Approximate values from a learned model:

Calculations on BaSr3O4 [Pm-3m] with ML-DFT-r2SCAN yield a hole eff. mass of 0.96 m₀.